Predictions of a model fitted to DFT for possibly hypothetical materials (not calculations).

Compound & Symmetry & Method & Remark & Result \\
\hline
In3As2P & Pnma & ML-r2SCAN+rVV10 & without LO-TO splitting & highest-frequency Γ mode without LO–TO splitting 318 1/cm \\
Si (110) covered by VP$_{4}$, with interfacial Mo & - & ML-r2SCAN with HSE06 band edges & this method failed a lab check & n-type Schottky barrier height 0.4 eV \\
amorphous Ti54Al37La9 oxide & - & ML-r2SCAN+rVV10 & a learned potential made the glass & mass per unit volume 4.0 g/cm3 \\
Ba2 K1 Zn6 & P6/mmm, no. 191 & ML-r²SCAN & - & modulus of elasticity in shear 9 GPa \\